Neither calculated nor measured, every value below is a machine-learned model's estimate of what the named method would find. Some random noise has been added.

The association energy for neutral pair from neutral constituents (positive if bound) obtained with estimated HSE for As_N-B_i in h-BN (P6_3/mmc, no. 194) is 2.6 eV.
Applied to Co_{Zn}–N_{O} in wurtzite ZnO, estimated HSE gives the binding energy Eb (neutral pair from neutral constituents, positive = bound) as 2.4 eV.
For a single O interstitial at the Si (001) face beneath a layer of CuSe$_{2}$ (relaxed from COD 4105298) (remark: an idealized interface), estimated r²SCAN gives the interfacial segregation energy as -0.53 eV.
Checked the estimated r²SCAN dopant segregation energy (positive if the dopant prefers the semiconductor interior to every interface site) for an interstitial C atom in the interfacial region of Au$_{2}$Ga/Ge (001) (remark: an idealized interface) and got -1.99 eV.
With exchange and correlation described by estimated HSE, the binding energy (positive if they attract) (between neutral defects) for a defect pair of a substitutional yttrium dopant and a substitutional lanthanum dopant in α-germanium is 2.79 eV.
The value we adopt for the estimated HSE interstitial binding energy (relative to the existing neutral cluster and a distant neutral interstitial, positive if bound) of the Al interstitial trapped by the Zn4V cluster in diamond-cubic Ge (Fd-3m) is 2.9 eV.
Entry for the Clᵢ–Br(N) complex in zincblende boron nitride: estimated HSE pairing energy (positive = bound) for neutral pair from neutral constituents = 3.24 eV.
The estimated r2SCAN+rVV10 result for the film-substrate work of separation (including relaxation, with the impurity remaining on the surface where it is more stable) of an interface holding an amount of S equivalent to 0.75 ML between NiAl (110) and Y-terminated aluminium diboride-structured YB$_{2}$ (0001) (remark: this method has passed no lab check, and failed one on pairs that react) is about 1.34 J/m^2.
For a substitutional palladium impurity neighboring a substitutional ruthenium impurity in diamond-cubic Ge (Fd3̄m), estimated HSE gives the binding energy (positive means attraction) for neutral defects as about 0.0 eV.
Note that the estimated HSE pair binding energy (energy released on pairing) for neutral defects for Sb on O's site next to interstitial Li in alpha-SnO (P4/nmm) is 1.2 eV.
Within estimated HSE, the complex binding energy (energy cost of separating the pair) for neutral pair from neutral constituents for the La vacancy next to Si at the La position in hexagonal lanthanum sesquioxide (P$\bar{3}$m1, #164) comes to 3.6 eV.
System: Be (0001)/Mo-terminated rhombohedral MoB2-structured MoB$_{2}$ (0001) with Si at 4.8 atoms per nm² between film and substrate (remark: this method has passed no lab check, and failed one on pairs that react); functional: estimated r2SCAN+rVV10; relaxed film-substrate work of separation: 1.9 J/m^2.
The binding energy (neutral pair from neutral constituents, positive if bound) for a Sb-for-P substitution complexed with a Si-for-P substitution in indium phosphide (InP), according to estimated HSE, is 0.1 eV.
If estimated r²SCAN is used for an interface between ZrSi$_{2}$ and SiGe (001) containing an interstitial Sc atom (remark: an idealized interface), the resulting solute segregation energy (energy with the dopant at its preferred interface site less that with it in the semiconductor) is -2.43 eV.
Estimated complex binding energy (energy cost of separating the pair) for neutral pair from neutral constituents for Bi on N's site next to Bi on O's site in Si2N2O (Cmc21) (estimated HSE): about 1.1 eV.
